Estimates for ideal, clean interfaces

- Pm-3m PdCu3(100) on Fd-3m Si(100): surrogate r²SCAN+rVV10 (remark: this method failed a lab check: work of separation) W_sep 4.1 J m-2
- Cs2TeBr6(111) [Fm-3m]/ZrMo2O8(20-1) [C2/c] stack: surrogate r²SCAN+rVV10 W_sep 0.2 J m-2
- InP(111)A [F-43m]/CuI(111)B [F-43m] stack: surrogate r²SCAN+rVV10 W_sep 1 J m-2
- CuInSe2(101) [I-42d]/MgCN2(01-12) [R-3m] stack: surrogate r²SCAN+rVV10 W_sep 0.4 J m-2
- MnIr(110) [P4/mmm]/TiAlN2(110) [P4/mmm] [rock salt (100)] stack: surrogate r²SCAN+rVV10 W_sep 2.7 J m-2
- I4/mcm Ta5Si3(110) on Pm-3m MgAg(110): surrogate r²SCAN+rVV10 W_sep 2.6 J m-2
- PbSe(100) [Fm-3m]/ZnSe2(100) [Pa-3] stack: surrogate r²SCAN+rVV10 W_sep 0.6 J m-2
- Au(001) on an Al2SiO5(101) substrate: surrogate r²SCAN+rVV10 (remark: this method failed a lab check: a work of adhesion's change between two substrates) W_sep 0.6 J m-2
- SrO(100) [Fm-3m]/As2Te3(201) [C2/m] stack: surrogate r²SCAN+rVV10 W_sep 0.4 J m-2
- Ni2In3(10-10) [P-3m1]/ZrTe(10-11) [P-6m2] stack: surrogate r²SCAN+rVV10 W_sep 2.4 J m-2
- Ag(001) on a NiSi(111) substrate: surrogate r²SCAN+rVV10 (remark: this method has passed no lab check, and failed one on pairs that react) W_sep 2.2 J m-2
- Pd3S(001) [Cmcm]/AgBr(111) [Fm-3m] stack: surrogate r²SCAN+rVV10 (remark: this method failed a lab check: work of separation) W_sep 1.4 J m-2
- Zr3AlN(001) [Cmcm]/BaAg5(0001) [P6/mmm] stack: surrogate r²SCAN+rVV10 W_sep 2.2 J m-2
- Zr3Te(100) [I-4]/TiAl(110) [P4/mmm] stack: surrogate r²SCAN+rVV10 W_sep 2.7 J m-2
- Pa-3 MgTe2(100) on I41/a CaWO4(112): surrogate r²SCAN+rVV10 W_sep 0.7 J m-2
- Lu(0001) [P63/mmc]/Fe3O4(111) [Fd-3m] stack: surrogate r²SCAN+rVV10 W_sep 3.6 J m-2